Estimates from a network trained on simulations for real and hypothetical materials:

- LaCo₆Sn₄ (P6̄m2): ML-r2SCAN bulk modulus 99 GPa
- AlBe₃As₃ (R3̄): ML-r²SCAN+rVV10 bulk modulus 82 GPa
- Ti₄PdAl₅ (Fm3̄m): ML-r2SCAN bulk modulus 125 GPa
- Sr2Cr2Cu2RuO10 (P-42m): ML-r²SCAN+U bulk modulus 164 GPa
- RaMg₂Ge₇P₁₆ (P1̄): ML-r2SCAN bulk modulus 56 GPa
- Na₂Cu(NbO₃)₄ (C2/m): ML-r2SCAN bulk modulus 114 GPa
- MgTaN₂ (P4/mmm): ML-r2SCAN bulk modulus 263 GPa
- Ba2Sr6RhTh (Immm): ML-r2SCAN bulk modulus 15 GPa